Machine-learning estimates, not calculations

- rhombohedral RbTbSe2(10-14) deposited on cubic Si(100): ML-r²SCAN+rVV10 work of separation 0.87 J/m²
- cubic FeRh(100) deposited on cubic TaC(100): ML-r²SCAN+rVV10 work of separation 3.04 J/m²
- I4/m Zr5Te4(100) on Fm-3m Pt(110): ML-r²SCAN+rVV10 work of separation 3.59 J/m²
- film of Be(0001) on GaN(11−20): ML-r²SCAN+rVV10 (remark: this method failed its lab check) work of separation 1.9 J/m²
- cubic GaSb(100) deposited on cubic PbS(110): ML-r²SCAN+rVV10 work of separation 0.8 J/m²
- trigonal CaZn2As2(10-11) deposited on cubic Cu3VS4(110): ML-r²SCAN+rVV10 work of separation 0.86 J/m²
- W(110) [Pm-3n] deposited on rhombohedral KYS2(10-14): ML-r²SCAN+rVV10 (remark: this method failed a lab check: work of separation) work of separation 1.41 J/m²
- film of Mo(110) on WB(112): ML-r²SCAN+rVV10 (remark: this method has passed no lab check, and failed one on pairs that react) work of separation 5.01 J/m²
- cubic MgCu2(111) deposited on tetragonal Zr2Si(101): ML-r²SCAN+rVV10 work of separation 3.22 J/m²
- rhombohedral Pt3Te4(0001) deposited on hexagonal Dy(10-10): ML-r²SCAN+rVV10 work of separation 2.15 J/m²
- P213 CoSi(110) on Fm-3m SnF3(110): ML-r²SCAN+rVV10 (remark: this method failed a lab check: work of separation) work of separation 1.59 J/m²
- Pm-3m ScAl3(100) on Cmce LaOS(201): ML-r²SCAN+rVV10 (remark: this method failed a lab check: work of separation) work of separation 1.89 J/m²
- F-43m LiAlGe(110) on P63mc InN(11-20): ML-r²SCAN+rVV10 work of separation 1.62 J/m²
- tetragonal Mn2Au(001) deposited on cubic Na(110): ML-r²SCAN+rVV10 work of separation 1.36 J/m²
- Im-3m V(111) on F-43m AlSb(111)B: ML-r²SCAN+rVV10 (remark: this method failed a lab check: work of separation) work of separation 3.42 J/m²
- hexagonal Pd2Ge(10-10) deposited on cubic VTc(100): ML-r²SCAN+rVV10 work of separation 4.28 J/m²